Surrogate-model predictions

When the hexagonal Ho(0001)/zircon-type ThSiO$_{4}$(100) interface is calculated with ML-predicted r2SCAN+rVV10 (remark: this method failed a lab check: work of separation), the ideal work of separation (W$_{sep}$) is 1.8 J m-2. When the body-centered cubic Li(100)/orthorhombic YSi(111) interface is calculated with ML-predicted r2SCAN+rVV10, the ideal work of separation (W$_{sep}$) is 1.33 J m-2. When the hexagonal WC(10$\bar{1}$0)/cubic YbHg(110) interface is calculated with ML-predicted r2SCAN+rVV10, the ideal work of separation (W$_{sep}$) is 2.54 J m-2. We ran ML-predicted r2SCAN+rVV10 on the face-centered cubic Rh(111)/rhombohedral ScBO$_{3}$(10$\bar{1}$1) interface (remark: this method failed a lab check: work of separation) and found that its ideal work of separation (W$_{sep}$) is 0.83 J m-2. We ran ML-predicted r2SCAN+rVV10 on the body-centered cubic W(111)/CsCl-type TiTc(110) interface and found that its ideal work of separation (W$_{sep}$) is 4.85 J m-2. When P63/mmc AlTi4N3(0001) on P63/mmc RhTe(10-11) is calculated with ML-predicted r2SCAN+rVV10, the ideal work of separation (W$_{sep}$) is 3.94 J m-2. When the orthorhombic CaAg(010)/hexagonal TaSi$_{2}$(10$\bar{1}$0) interface is calculated with ML-predicted r2SCAN+rVV10, the ideal work of separation (W$_{sep}$) is 2.11 J m-2. When the tetragonal TaP(103)/cubic NbC(100) interface is calculated with ML-predicted r2SCAN+rVV10, the ideal work of separation (W$_{sep}$) is 1.66 J m-2. We ran ML-predicted r2SCAN+rVV10 on the orthorhombic HfSi(210)/cubic RuSi(110) interface (remark: this method failed a lab check: work of separation) and found that its ideal work of separation (W$_{sep}$) is 2.98 J m-2. When TiAl(101) on ZnTiO3(10−14) (ilmenite structure) is calculated with ML-predicted r2SCAN+rVV10 (remark: this method failed a lab check: a work of adhesion's change between two substrates), the separation work is 2.15 J m-2. We ran ML-predicted r2SCAN+rVV10 on Fm-3m Co2FeAl(111) on Pnma PtSi(101) and found that its ideal work of separation (W$_{sep}$) is 4.28 J m-2. We ran ML-predicted r2SCAN+rVV10 on P6/mmm AlB2(0001) on R-3c LaAlO3(10-14) (remark: this method failed a lab check: work of separation) and found that its ideal work of separation (W$_{sep}$) is 1.71 J m-2. When the rhombohedral LiPb(10$\bar{1}$1)/L12 ScRh$_{3}$(100) interface is calculated with ML-predicted r2SCAN+rVV10, the ideal work of separation (W$_{sep}$) is 2.73 J m-2. When the monoclinic TiO(20$\bar{1}$)/hexagonal YGa$_{2}$(0001) interface is calculated with ML-predicted r2SCAN+rVV10, the ideal work of separation (W$_{sep}$) is 1.96 J m-2. When the WC-type ZrTe(10$\bar{1}$1)/trigonal SrSb$_{2}$O$_{6}$(10$\bar{1}$1) interface is calculated with ML-predicted r2SCAN+rVV10 (remark: this method failed a lab check: work of separation), the ideal work of separation (W$_{sep}$) is 3.2 J m-2. When Fm-3m SrO(100) on P42/mmc PtS(001) is calculated with ML-predicted r2SCAN+rVV10, the ideal work of separation (W$_{sep}$) is 0.52 J m-2. When the orthorhombic FeAl$_{6}$(001)/B2 NdZn(110) interface is calculated with ML-predicted r2SCAN+rVV10, the ideal work of separation (W$_{sep}$) is 2.36 J m-2. We ran ML-predicted r2SCAN+rVV10 on P63mc GaN(10-10) on Fm-3m SrSe(100) and found that its ideal work of separation (W$_{sep}$) is 0.75 J m-2. We ran ML-predicted r2SCAN+rVV10 on the face-centered cubic Pb(100)/MAX-phase Zr$_{2}$InN(10$\bar{1}$0) interface and found that its ideal work of separation (W$_{sep}$) is 1.26 J m-2. When Ga(010) on CoSi2(110) (fluorite structure) is calculated with ML-predicted r2SCAN+rVV10 (remark: this method has passed no lab check, and failed one on pairs that react), the separation work is 2.42 J m-2. When R-3m RbHoSe2(10-11) on P-3m1 MgAl2C2(10-11) is calculated with ML-predicted r2SCAN+rVV10, the ideal work of separation (W$_{sep}$) is 0.51 J m-2. We ran ML-predicted r2SCAN+rVV10 on P6/mmm SrAg5(11-21) on Pnma SrCaGe(001) (remark: this method failed a lab check: work of separation) and found that its ideal work of separation (W$_{sep}$) is 1.34 J m-2. When Co(0001)/SiO$_{2}$(100) (rutile type) is calculated with ML-predicted r2SCAN+rVV10 (remark: this method failed a lab check: a work of adhesion's change between two substrates), the separation work is 0.64 J m-2. When Pt(111)/orthorhombic perovskite-type YAlO$_{3}$(100) is calculated with ML-predicted r2SCAN+rVV10 (remark: this method failed a lab check: a work of adhesion's change between two substrates), the separation work is 1.41 J m-2.